ML-r2SCAN+D3 predicts that melt-quenched amorphous Ge–Si–As–Se (29 at.% Ge, 11 at.% Si, 18 at.% As and 42 at.% Se) (remark: a learned potential made the glass) has a predicted Eg excluding tail states of 1.49 eV.
ML-hybrid DFT (HSE06) predicts that melt-quenched amorphous Si-Sc-Y-O-N (cation ratio Si:Sc:Y = 57:37:6, N/(N+O) = 0.4) (remark: a learned potential made the glass) has a predicted Eg including tail states of 4.15 eV.
ML-DFT (r2SCAN) gives amorphous Si90Sr10 oxynitride with 24% N (remark: a learned potential made the glass) a predicted Eg including tail states of 3.58 eV.
ML-r2SCAN+D3 predicts that amorphous As30Sb51Se19 (remark: a learned potential made the glass) has a predicted Eg excluding tail states of 1.07 eV.
ML-hybrid DFT (HSE06) predicts that melt-quenched amorphous Ga-Si-Ta-O-N (cation ratio Ga:Si:Ta = 45:34:21, N/(N+O) = 0.08) (remark: a learned potential made the glass) has a predicted Eg including tail states of 4.35 eV.
ML-DFT (r2SCAN) gives melt-quenched amorphous Ta0.35Si0.34Mg0.31Ox (remark: a learned potential made the glass) a predicted Eg including tail states of 3.94 eV.
ML-r2SCAN+D3 predicts that melt-quenched amorphous As–Te–S (25 at.% As, 44 at.% Te and 31 at.% S) (remark: a learned potential made the glass) has a predicted Eg excluding tail states of 1.20 eV.
ML-DFT (r2SCAN) gives amorphous Si84Sc12Mg4 oxynitride with 17% N (remark: a learned potential made the glass) a predicted Eg including tail states of 3.52 eV.
ML-hybrid DFT (HSE06) gives melt-quenched amorphous Ga–Ge–Si–Se (2 at.% Ga, 7 at.% Ge, 6 at.% Si and 85 at.% Se) (remark: a learned potential made the glass) a predicted Eg excluding tail states of 2.29 eV.
ML-r2SCAN+D3 gives melt-quenched amorphous Ge–Si–Te (14 at.% Ge, 12 at.% Si and 74 at.% Te) (remark: a learned potential made the glass) a predicted Eg excluding tail states of 1.02 eV.
ML-r2SCAN+D3 predicts that melt-quenched amorphous Ge–As–Te–Se (11 at.% Ge, 22 at.% As, 27 at.% Te and 40 at.% Se) (remark: a learned potential made the glass) has a predicted Eg excluding tail states of 1.37 eV.
ML-DFT (r2SCAN) gives melt-quenched amorphous Si0.52Sc0.29La0.19Ox (remark: a learned potential made the glass) a predicted Eg including tail states of 4.41 eV.
ML-hybrid DFT (HSE06) gives amorphous As38Ga23S39 (remark: a learned potential made the glass) a predicted Eg excluding tail states of 2.14 eV.
ML-r2SCAN+D3 predicts that melt-quenched amorphous Ga–Ge–Te–Se (20 at.% Ga, 12 at.% Ge, 60 at.% Te and 8 at.% Se) (remark: a learned potential made the glass) has a predicted Eg excluding tail states of 1.05 eV.
ML-hybrid DFT (HSE06) predicts that melt-quenched amorphous Al0.48Sc0.24Si0.23La0.05Ox (remark: a learned potential made the glass) has a predicted Eg including tail states of 5.52 eV.
ML-hybrid DFT (HSE06) predicts that melt-quenched amorphous Si0.56Ta0.44Ox (remark: a learned potential made the glass) has a predicted Eg including tail states of 5.14 eV.
ML-hybrid DFT (HSE06) gives amorphous Y55As41Ti4 oxide (remark: a learned potential made the glass) a predicted Eg including tail states of 4.86 eV.
ML-r2SCAN+D3 gives melt-quenched amorphous Ge–Si–As–S (3 at.% Ge, 15 at.% Si, 40 at.% As and 42 at.% S) (remark: a learned potential made the glass) a predicted Eg excluding tail states of 1.94 eV.
ML-r2SCAN+D3 gives melt-quenched amorphous Ge–As–S (13 at.% Ge, 27 at.% As and 60 at.% S) (remark: a learned potential made the glass) a predicted Eg excluding tail states of 2.25 eV.
ML-hybrid DFT (HSE06) predicts that melt-quenched amorphous Si-Sc-Y-O-N (cation ratio Si:Sc:Y = 49:45:6, N/(N+O) = 0.06) (remark: a learned potential made the glass) has a predicted Eg including tail states of 4.93 eV.
ML-hybrid DFT (HSE06) gives melt-quenched amorphous Si0.57Sc0.38Ta0.05Ox (remark: a learned potential made the glass) a predicted Eg including tail states of 5.50 eV.
ML-r2SCAN+D3 predicts that melt-quenched amorphous Ga–Ge–Se (10 at.% Ga, 56 at.% Ge and 34 at.% Se) (remark: a learned potential made the glass) has a predicted Eg excluding tail states of 1.37 eV.
ML-r2SCAN+D3 gives melt-quenched amorphous Ge–Te–S (35 at.% Ge, 12 at.% Te and 53 at.% S) (remark: a learned potential made the glass) a predicted Eg excluding tail states of 1.72 eV.
ML-hybrid DFT (HSE06) predicts that amorphous Si60Y24Ti16 oxide (remark: a learned potential made the glass) has a predicted Eg including tail states of 4.71 eV.
ML-hybrid DFT (HSE06) predicts that melt-quenched amorphous Si-Mg-O-N (cation ratio Si:Mg = 91:9, N/(N+O) = 0.18) (remark: a learned potential made the glass) has a predicted Eg including tail states of 4.90 eV.
ML-hybrid DFT (HSE06) predicts that melt-quenched amorphous Ge–Sb–Se (47 at.% Ge, 25 at.% Sb and 28 at.% Se) (remark: a learned potential made the glass) has a predicted Eg excluding tail states of 1.39 eV.
ML-hybrid DFT (HSE06) gives melt-quenched amorphous Si-Ta-La-O-N (cation ratio Si:Ta:La = 92:4:4, N/(N+O) = 0.15) (remark: a learned potential made the glass) a predicted Eg including tail states of 4.41 eV.
ML-hybrid DFT (HSE06) predicts that melt-quenched amorphous Ge–Te–S (30 at.% Ge, 37 at.% Te and 33 at.% S) (remark: a learned potential made the glass) has a predicted Eg excluding tail states of 1.70 eV.
ML-DFT (r2SCAN) gives melt-quenched amorphous GeTiYOx (Ge:Ti:Y = 81:12:7) (remark: a learned potential made the glass) a predicted Eg including tail states of 3.60 eV.
ML-hybrid DFT (HSE06) gives melt-quenched amorphous Si0.53Y0.34Ti0.13Ox (remark: a learned potential made the glass) a predicted Eg including tail states of 4.72 eV.
ML-hybrid DFT (HSE06) predicts that amorphous As oxynitride with 32% N (remark: a learned potential made the glass) has a predicted Eg including tail states of 3.19 eV.
ML-DFT (r2SCAN) gives melt-quenched amorphous La-Al-O-N (cation ratio La:Al = 53:47, N/(N+O) = 0.37) (remark: a learned potential made the glass) a predicted Eg including tail states of 2.59 eV.